Surrogate-model predictions

- monoclinic HfO2 (space group P21/c), (Mo_Hf + Zr_Hf) complex: surrogate HSE (remark: shallow levels aren't counted) (+1/+2) CTL above the VBM 2.57 eV
- wurtzite GaN, (Be_Ga + Mo_Ga) complex: ML-HSE binding energy for Be_Ga⁻¹ + Mo_Ga⁺² ⇌ (Be_Ga-Mo_Ga)⁺¹ (positive if bound) 1.01 eV